Estimates for ideal, clean interfaces

Task: estimate the ML-predicted r²SCAN+rVV10 result for Ta(100)/Cu$_{2}$ZnSiTe$_{4}$(001) (remark: this method failed a lab check: work of separation).
Answer: work of separation W$_{sep}$ 2.17 J m-2

Q: What does ML-predicted r²SCAN+rVV10 give for Pt$_{2}$Si(112)/Au(100)?
A: The work of separation W$_{sep}$ is 2.61 J m-2.